Machine-learning estimates, not calculations

crystal; functional; remark; work of separation [J/m²]
cubic TbHg(111) on top of cubic BeSe(110); ML-estimated r²SCAN+rVV10; this method failed a lab check: work of separation; 1.2
zinc-blende AlSb(110) on top of rhombohedral Ba3Nb2O8(0001); ML-estimated r²SCAN+rVV10; -; 0.4
fcc Ag(100) on top of tetragonal Zr2Si(101); ML-estimated r²SCAN+rVV10; -; 2.4
cubic LaPd3(100) on top of monoclinic Ga4GeO8(001); ML-estimated r²SCAN+rVV10; this method failed a lab check: work of separation; 2.2
monoclinic Ta2Te3(20-1) on top of Chevrel-phase Mo3Te4(01-12); ML-estimated r²SCAN+rVV10; -; 0.3
α-V3S(101) on top of cubic HfRu(110); ML-estimated r²SCAN+rVV10; -; 3.6
delafossite PtCoO2(0001) on top of CaCu5-type YCo5(0001); ML-estimated r²SCAN+rVV10; -; 5.9
C2/m NbAs2(10-1) on P-3m1 SrMg2As2(10-11); ML-estimated r²SCAN+rVV10; this method failed a lab check: work of separation; 0.7
tetragonal Zr3Te(100) on top of scheelite-type SrZnF4(001); ML-estimated r²SCAN+rVV10; this method failed a lab check: work of separation; 1.7
cubic LaN(100) on top of trigonal BaMg2P2(0001); ML-estimated r²SCAN+rVV10; -; 1.3
cubic MgAu(111) on top of hexagonal Re(0001); ML-estimated r²SCAN+rVV10; -; 2.8
Ce(001) on V2C(110) (ζ-Fe2N structure); ML-estimated r²SCAN+rVV10; this method has passed no lab check, and failed one on pairs that react; 3.4
Pnma LaInO3(100) on R-3m Ba3V2O8(01-12); ML-estimated r²SCAN+rVV10; -; 1.2
orthorhombic V3B4(001) on top of cubic ScF3(110); ML-estimated r²SCAN+rVV10; this method failed a lab check: work of separation; 1.1
orthorhombic PtF4(010) on top of ε-ZnO2H2(010); ML-estimated r²SCAN+rVV10; -; 1.3
pyrochlore Bi2Ru2O7(111) on top of trigonal Ge2As2Te5(0001); ML-estimated r²SCAN+rVV10; this method failed a lab check: work of separation; 0.7
fcc Pt(111) on top of trigonal CaCd2Sb2(01-11); ML-estimated r²SCAN+rVV10; this method failed a lab check: work of separation; 2.4
Fm-3m Al(110) on P21/m TaS3(10-1); ML-estimated r²SCAN+rVV10; -; 0.6
bcc Na(100) on top of hexagonal Tc(0001); ML-estimated r²SCAN+rVV10; -; 1.4
hexagonal V2AlC(0001) on top of hexagonal VB2(10-12); ML-estimated r²SCAN+rVV10; -; 4.8
R-3m NaTmS2(0001) on P-3m1 SrMg2As2(0001); ML-estimated r²SCAN+rVV10; -; 0.6
cubic HfB12(111) on top of monoclinic TaSb2(001); ML-estimated r²SCAN+rVV10; -; 4.2
bcc V(110) on top of cubic BAs(110); ML-estimated r²SCAN+rVV10; this method failed a lab check: work of separation; 3.7
CuAu(101)/ZrN(001); ML-estimated r²SCAN+rVV10; this method has passed no lab check, and failed one on pairs that react; 2.3
tetragonal Ta5Ge3(101) on top of cubic Pd3Sn(111); ML-estimated r²SCAN+rVV10; -; 3.1
hexagonal WC(10-10) on top of cubic LaSn3(110); ML-estimated r²SCAN+rVV10; -; 2.3
Fm-3m AcH2(111) on Pm-3n Nb3Au(111); ML-estimated r²SCAN+rVV10; -; 2.6
P42/nmc ZrO2(001) on P2/c InTaO4(110); ML-estimated r²SCAN+rVV10; -; 1.5
trigonal Co2AlSi2(01-11) on top of fcc Al(111); ML-estimated r²SCAN+rVV10; -; 2.4
rock-salt InTe(111) on top of orthorhombic ZrPtGe(001); ML-estimated r²SCAN+rVV10; -; 1.8
orthorhombic Pd3Te2(110) on top of antifluorite Mg2Si(111); ML-estimated r²SCAN+rVV10; this method failed a lab check: work of separation; 1.6
bcc Mo(110) on top of orthorhombic GaO2H(100); ML-estimated r²SCAN+rVV10; this method failed a lab check: work of separation; 1.4